Estimated by a model fitted to DFT

| Formula | Symmetry | System | Method | Remark | Result |
|---|---|---|---|---|---|
| wurtzite GaN | P63mc | P on N's site next to Sr on Ga's site | ML-estimated DFT-HSE06 | - | binding energy (positive if they attract) (Fermi level at the valence band's top) 1.91 eV |
| monoclinic HfO2 | P21/c | Lu on Hf's site next to Mg on Hf's site | ML-estimated DFT-HSE06 | - | binding energy (positive if they attract) (Fermi level at mid-gap) -0.33 eV |
| 4H-SiC | - | iron–aluminum defect pair (Fe_i–Al_C) | ML-estimated DFT-HSE06 | - | binding energy (positive if they attract) (between neutral defects) 1.87 eV |
| monoclinic ZrO2 | - | nickel–copper defect pair (Ni_i–Cu_i) | estimated DFT-HSE06 | shallow levels aren't counted | transition level above valence band (+4/+3) 1.73 eV |
| alpha-Al2O3 | R-3c | tungsten–hafnium defect pair (WAl–HfAl) | ML-predicted DFT-HSE06 | - | binding energy (positive if they attract) (between neutral defects) 1.75 eV |
| AlN | - | antimony–lanthanum defect pair (SbAl–LaAl) | surrogate DFT-HSE06 | shallow levels aren't counted | transition level above valence band (0/-1) 5.24 eV |